For PuIr2O6: ML-estimated formation enthalpy ≈ -1.75 eV/atom